Estimates, from a fitted model

Columns: ML-estimated band gap energy [electronvolts]; ML-estimated thermal conductivity [W/(m K)]; ML-estimated enthalpy of formation from the elements [eV/atom]; ML-estimated Debye temperature [K]
H2S3O10 | 7.91 2.1 -1.28 280
AlN0.9O0.1 | 5.70 28 -1.76 890
Sr2NiOsO6 (P21/c) | 0.58 2.3 -2.12 350
PbSe0.85S0.15 | 0.22 1.3 -0.49 170
NbBi0.92Sc0.08Te2O8 (Pbca) | 3.18 1.1 -1.71 300
CeRb2Ge2Se7 | 1.84 0.64 -1.12 160
Ba3FInS4 | 3.34 1.0 -2.27 240
K0.85Tl0.15GdS2 | 3.28 1.6 -2.04 250
Cd0.93Mg0.07Se | 1.93 3.7 -0.77 180
Na0.5Ge0.8Si0.2Pb1.75S4 | 2.11 0.56 -0.62 200
RbTb2Ag0.84Cu0.16Se4 | 1.64 1.0 -1.66 210
Ca0.335Ba0.335Se2 | 1.64 0.9 -1.16 210
Ga1.81Sb0.19Te0.15 | 0.82 10 -0.12 240
InP0.54Sb0.46 | 0.58 6.8 -0.23 240
Cs2Gd2Sb2S9 | 2.23 0.77 -1.25 190
Ca4AgNd5Se12 | 2.05 0.9 -2.04 240
CsPbI2.37Br0.63 | 1.97 0.24 -1.15 110
MgSnSb2 | 0.69 4.0 -0.21 220
SbSCl | 2.27 1.2 -0.62 190
LuO10RbTe4 | 3.61 1.1 -1.73 230
AgAl0.2In1.8TlSe4 | 1.49 0.36 -0.53 160
AlBiS3 | 1.64 1.0 -0.80 230
RbGaS0.03Se1.97 | 2.61 1.1 -1.12 170
Ni2SnS4 | 0.87 3.0 -0.50 320
LiCa2CN2Cl3 | 5.27 2.0 -1.69 300
K0.2Ag0.8GaSe2 | 1.85 0.60 -0.62 190
Ir0.603P0.067S2 | 1.62 8.0 -0.42 310
Co0.95Zn0.05NbO3 (R-3c) | 2.08 2.8 -2.29 480
In1.75Cu0.25Se2.3 | 1.18 1.5 -0.58 190
GaP0.1Sb0.9 | 0.75 10 -0.24 280
Ge2Cl2O3 (R-3) | 5.22 2.7 -1.60 220
Rh2GeMoO8 | 1.23 6.5 -1.50 520